silicon [I4<sub>1</sub>/amd], dilute Sr solute / ML-r2SCAN meta-GGA / enthalpy of dissolution of the solute from its elemental form 2.2 eV
Ca2SmSnN [P4/mmm, #123], neutral N vacancy, under nitrogen-rich conditions / ML-r2SCAN meta-GGA / E<sub>f</sub> 3.6 eV
1L-PbI<sub>2</sub> supported on Co(0001) / ML-r2SCAN+rVV10 with HSE06 band edges (remark: this method failed a lab check) / Schottky barrier to the conduction band 0.0 eV
C<sub>14</sub>H<sub>6</sub>N<sub>2</sub>O<sub>4</sub> [P1] / ML-r2SCAN+rVV10 / K<sub>0</sub> 15 GPa
In<sub>0.8125</sub>Ga<sub>0.1875</sub>P/In<sub>0.6875</sub>Al<sub>0.3125</sub>As<sub>0.5</sub>P<sub>0.5</sub> heterostructure, strained to In<sub>0.625</sub>Al<sub>0.375</sub>As (110) / ML-HSE06+SOC (remark: this method failed a lab check) / E<sub>c</sub>(second layer) - E<sub>c</sub>(first layer) 0.2 eV
Pd3Bi2Sb2 [C2/m], neutral Bi vacancy, Bi-rich / ML-r2SCAN+rVV10 / E<sub>f</sub> 1.1 eV
Ag<sub>2</sub>GeS<sub>3</sub>(010) with a HfSi<sub>2</sub>(021) overlayer / ML-r2SCAN+rVV10 with HSE06 band edges (remark: this method failed a lab check) / Schottky barrier to the conduction band 0.5 eV
NiFe<sub>2</sub>SiO<sub>6</sub> [Pna2<sub>1</sub>] / ML-r2SCAN+U / conduction-band effective mass 20 m_0
Si<sub>0.9375</sub>Ge<sub>0.0625</sub>/Si heterostructure, strained to Si<sub>0.875</sub>Ge<sub>0.125</sub> (001) / ML-HSE06+SOC (remark: this method failed a lab check) / E<sub>c</sub>(second layer) - E<sub>c</sub>(first layer) 0.0 eV
Ga<sub>2</sub>GeSi<sub>2</sub>Te<sub>3</sub> [R3m] / ML-r2SCAN meta-GGA (remark: without LO-TO splitting) / maximum zone-center phonon frequency (no LO-TO splitting) 426 cm^-1
CaSnO<sub>3</sub>/SrTiO<sub>3</sub> heterostructure, strained to Sr<sub>0.5</sub>Ca<sub>0.5</sub>GeO<sub>3</sub> (001) / an ML model of a dielectric-dependent hybrid+SOC (remark: this method failed a lab check) / E<sub>v</sub>(first layer) - E<sub>v</sub>(second layer) -1.0 eV
Bi<sub>2</sub>Fe<sub>4</sub>O<sub>9</sub> [Pbam], Bi and Fe on each other's sites, charge: 0 / ML-r2SCAN+U / antisite pair formation energy (nearby sites) 2.2 eV